Approximate values from a learned model:

With ML-r²SCAN+rVV10 with HSE06 band edges, we obtain for a hexagonal lithium peroxide (10-12)/rhombohedral alumina(01-12) heterostructure a hole barrier from LiO into Al2O3 of 0.91 eV.
Calculations on a rhombohedral MgPSe3(0001)/titanium dioxide (101) (I41/amd) heterostructure with ML-r²SCAN+rVV10 with HSE06 band edges yield a hole barrier from MgPSe3 into TiO2 of 1.76 eV.